- MnCo5Al4 [P4/mmm]: ML-r²SCAN unscreened plasma energy of free electrons 3.53 eV
- SmZnGaN [P4/nmm]: ML-r²SCAN unscreened plasma energy of free electrons 4.89 eV
- BiAl2Ag2 [I4/mmm]: ML-r²SCAN unscreened plasma energy of free electrons 7.01 eV
- Ga3Zn9Sc [C2/m]: ML-r²SCAN unscreened plasma energy of free electrons 5.39 eV